ML-r2SCAN meta-GGA predicts that PdNb3P2 (space group C2/m) has a plasma energy ħω_p of 2.48 eV.

ML-r2SCAN+rVV10 predicts that CaScCl5 (calcium scandium chloride) (space group C2/c) (remark: without LO-TO splitting) has a highest-frequency Γ mode without LO–TO splitting of 350 cm-1.

ML-r2SCAN meta-GGA predicts that a neutral sulfur vacancy in AlBa3NaS4Sr (space group I-4) (S-rich limit) has an E_form of 5.02 eV.

ML-r2SCANh gives BaVSe3 (barium vanadium selenide) (space group P63/mmc) an E_form of -1.50 eV atom⁻¹.

ML-HSE06 hybrid DFT gives SrCa2Po3 (space group Immm) a predicted E_gap of 2.11 eV.

ML-r2SCAN with HSE06 band edges gives the HfIr3/6H-SiC(000-1) interface (remark: this method failed a lab check) a ΦBn of 1.05 eV.

ML-r2SCAN meta-GGA gives AlBi2Ga2InSb2 (space group Fmm2) a bulk modulus B0 of 45.5 GPa.

ML-r2SCAN+rVV10 predicts that AgCuAl2S4 (silver copper aluminum sulfide) (space group I-42m) has an average lattice thermal conductivity κL at 300 K without isotope scattering (Boltzmann transport equation, r2SCAN) of 3.3 W m⁻¹ K⁻¹.